Machine-learning estimates, not calculations

1. Fm-3m LaSe(100)/C2/c Li3TaO4(001) junction: estimated r2SCAN+rVV10 (remark: this method failed a lab check: work of separation) W_sep 1.05 J m⁻²